* Y4Zr3Al8O24 (space group Pa-3), niobium at the zirconium position: ML-HSE06 (remark: further charges may be stable) (+/0) defect level above the top of the valence band 4.02 eV
* Hf3Rh5 on SiGe(001): ML-r2SCAN specific interfacial energy 0.44 J/m^2
* Pm-3m LaMg(100) on Imma Zn2SnO4(001) [spinel (100)]: ML-r2SCAN+rVV10 with HSE06 band edges (remark: this method failed a lab check) electron Schottky barrier -0.30 eV
* Si0.67Ge0.22Te0.11 glass: an ML model of a learned potential volumetric mass density 4.05 g/cm³
* tin (Sn) (space group Fd-3m), W at infinite dilution: ML-r2SCAN solution energy relative to the elemental solute 3.76 eV
* TiNbPt4Zn2 (space group P4/mmm), (112) surface: ML-r2SCAN E_vac − EF 4.65 eV
* ordered CaZr0.5Ti0.5SiO5 (space group P-1), fluorine at the oxygen position: ML-DD-RSH-CAM (remark: further charges may be stable) (+/0) defect level above the top of the valence band 4.80 eV
* Y3CrSe6 (space group R-3): ML-r2SCAN (remark: without LO-TO splitting) ω_max(Γ) 253 cm⁻¹
* SrZnBr4 (space group P2_1/c), (011)-oriented surface: ML-r2SCAN ionization potential 7.34 eV
* CeMg2In2 (space group P4/nmm), (110)-oriented surface: ML-r2SCAN specific surface energy 0.89 J/m^2
* AlP0.875Sb0.125/AlAs on Si0.03Ge0.97(001): ML-HSE06+SOC (remark: this method failed a lab check) valence-band offset (AlP0.875Sb0.125 minus AlAs) 0.05 eV
* Ge3MoN4 (space group P-3m1): ML-PBEsol formation energy from the elements -0.19 eV atom⁻¹